These calculated values have been blurred a little, so none is exact

| crystal | system | method | remark | binding energy (positive if they attract) (N_O(-1) + Si_Hf(-2) → N_O–Si_Hf(-3)) [eV] |
|---|---|---|---|---|
| monoclinic HfO2 | N on O's site next to Si on Hf's site | approximate HSE06 | some electrons of N_O–Si_Hf(-3) may be the host's own; some electrons of Si_Hf(-2) may be the host's own | -0.3 |